Machine-learning estimates for real and hypothetical materials (not calculations).

With ML-DFT-r2SCAN, we obtain for tetragonal Y₂Mg₂Al₁₂Co₃Ru (I-4m2) a shear modulus μ of 75 GPa.
Calculations on orthorhombic scandium bismuth sulfide ScBiS₃ (Pnma) with ML-r²SCAN+rVV10 yield a shear modulus μ of 25.6 GPa.
With ML-DFT-r2SCAN, we obtain for monoclinic lithium uranium tungsten oxide Li₂U₄W₄O₂₅ (C2/c) a shear modulus μ of 30.0 GPa.
Calculations on orthorhombic holmium protactinium niobium boride Ho₄Pa₃NbB₁₆ (Pmn2₁) with ML-DFT-r2SCAN yield a shear modulus μ of 180 GPa.
With ML-DFT-r2SCAN, we obtain for Ca3Ir4Si4 (Immm) a shear modulus μ of 61 GPa.
With ML-DFT-r2SCAN, we obtain for tetragonal NpMn₄Co₂Ge₆Mo₂ (I4/mmm) a shear modulus μ of 76 GPa.
Calculations on Co5Au2In (I4/mmm) with ML-DFT-r2SCAN yield a shear modulus μ of 52 GPa.
Calculations on orthorhombic silver copper platinum oxide AgCuPtO₄ (Imma) with ML-DFT-r2SCAN yield a shear modulus μ of 32.1 GPa.
Calculations on Ta19Ge5 (P2/m) with ML-DFT-r2SCAN yield a shear modulus μ of 79 GPa.
With ML-DFT-r2SCAN, we obtain for monoclinic lanthanum yttrium oxide La₄Y₂O₉ (C2/m) a shear modulus μ of 52 GPa.
Calculations on orthorhombic Ti₃Mn₃Al₈VCu₃Ir₄ (Immm) with ML-DFT-r2SCAN yield a shear modulus μ of 91 GPa.
With ML-DFT-r2SCAN, we obtain for cubic Sc-Ni-Au compound ScNi₄Au (F-43m) a shear modulus μ of 85 GPa.